Estimated by a model fitted to DFT

[ML-estimated HSE] alpha-Al2O3, complex of Al-site Zr and interstitial Cu (Zr_Al–Cu_i) (remark: shallow levels aren't counted): (4+/3+) thermodynamic transition level above the valence band edge = 0.38 eV
[surrogate HSE] cassiterite (O2Sn), complex of Sn-site Sb and Sn-site Zr (Sb_Sn–Zr_Sn): pair binding energy (positive = bound) for neutral pair from neutral constituents = 0.08 eV
[ML-HSE] w-AlN, complex of Al-site Sr and Al-site Sr (Sr_Al–Sr_Al) (remark: shallow levels aren't counted): (-/2-) thermodynamic transition level above the valence band edge = 1.96 eV
[surrogate HSE] α-quartz O2Si, V_O-mediated Br_O diffusion, 1+ charge state: migration barrier = 4.98 eV
[surrogate HSE] monoclinic HfO2 [P2_1/c], complex of O-site C and Hf-site Mo (C_O–Mo_Hf) (remark: shallow levels aren't counted): (0/-) thermodynamic transition level above the valence band edge = 3.59 eV
[ML-predicted r²SCAN] fcc Cu, V_Cu-mediated F_Cu diffusion: migration barrier = 0.7 eV
[ML-HSE] monoclinic ZrO2 [P21/c], Al on Zr's site next to interstitial O (remark: shallow levels aren't counted): (0/-) thermodynamic transition level above the valence band edge = 1.52 eV
[ML-predicted HSE] InGaZnO4 [P2/m], K on Ga's site next to interstitial Be, an ordered alloy (remark: shallow levels aren't counted): (2+/+) thermodynamic transition level above the valence band edge = 0.23 eV
[estimated HSE] rutile O2Ti, V_O-mediated As_O diffusion, 1+ charge state: migration barrier = 1.84 eV
[surrogate HSE] diamond cubic Si, complex of interstitial Co and interstitial F (Co_i–F_i) (remark: shallow levels aren't counted): (2+/0) thermodynamic transition level above the valence band edge = 0.26 eV
[ML-HSE] wurtzite GaN [P6_3mc], complex of N-site F and a native Ga interstitial (F_N–Ga_i) (remark: shallow levels aren't counted): (0/-) thermodynamic transition level below the conduction band edge = 0.1 eV
[estimated HSE] monoclinic Ga2O3, complex of Ga-site Zr and interstitial N (Zr_Ga–N_i): pair binding energy (positive = bound) for (Zr_Ga-N_i)[0] formed from Zr_Ga[+] + N_i[-] = 1.06 eV
[estimated HSE] ZB InP, complex of In-site Ni and In-site Y (Ni_In–Y_In): pair binding energy (positive = bound) for neutral pair from neutral constituents = 0.09 eV
[estimated HSE] zircon (O4SiZr), complex of Zr-site C and Zr-site Sn (C_Zr–Sn_Zr): pair binding energy (positive = bound) for neutral pair from neutral constituents = 0.3 eV
[ML-estimated HSE] LaAlO3 [R-3c], Cr migration by the interstitial mechanism, rhombohedral, charge +3: migration barrier = 1.89 eV
[ML-HSE] alpha-quartz GeO2, complex of Ge-site Al and O-site Si (Al_Ge–Si_O) (remark: shallow levels aren't counted): (3+/2+) thermodynamic transition level above the valence band edge = 2.18 eV
[ML-predicted HSE] HfO4Zr [Pc], complex of Zr-site Ge and Hf-site Na (Ge_Zr–Na_Hf), ordered alloy: pair binding energy (positive = bound) for (Ge_Zr-Na_Hf)[0] formed from Ge_Zr[0] + Na_Hf[0] = 0.85 eV
[ML-estimated HSE] 3C-CSi, complex of C-site Mg and C-site Te (Mg_C–Te_C) (remark: shallow levels aren't counted): (2+/+) thermodynamic transition level above the valence band edge = 0.91 eV
[surrogate HSE] zinc-blende AsGa, complex of As-site Si and As-site Te (Si_As–Te_As): pair binding energy (positive = bound) for (Si_As-Te_As)[0] formed from Si_As[-] + Te_As[+] = 0.28 eV
[estimated HSE] wurtzite BeO [P63mc], C on O's site next to Mg on Be's site (remark: shallow levels aren't counted): (+/0) thermodynamic transition level above the valence band edge = 3.18 eV
[ML-predicted r²SCAN] wurtzite OZn, V_O-mediated Se_O diffusion, neutral charge state: migration barrier = 2.79 eV
[estimated r²SCAN] zinc-blende GaP, migration of the Pt interstitial, neutral charge state: migration barrier = 0.65 eV
[ML-predicted r²SCAN] diamond-cubic C, migration of the B interstitial, neutral charge state: migration barrier = 1.51 eV
[estimated HSE] tetragonal O3SrTi [I4/mcm], complex of O-site S and interstitial F (S_O–F_i) (remark: shallow levels aren't counted): (+/-) thermodynamic transition level above the valence band edge = 1.77 eV